Surrogate-model predictions

With estimated r2SCAN+rVV10, we obtain for P63/mmc Ti2GaN(0001) on P-3m1 Ba5Ta4O15(0001) (remark: this method failed a lab check: work of separation) an ideal work of separation of 0.6 J/m2.

With estimated r2SCAN+rVV10, we obtain for olivine-type BeAl2O4(010) on a tetragonal TeO2(101) substrate an ideal work of separation of 1.14 J/m2.

With estimated r2SCAN+rVV10, we obtain for tetragonal Hf5Te4(110) on a cubic HoTe(100) substrate an ideal work of separation of 0.81 J/m2.

Calculations on cubic Ca(100) on a hexagonal WS2(0001) substrate with estimated r2SCAN+rVV10 (remark: this method failed a lab check: work of separation) yield an ideal work of separation of 1.19 J/m2.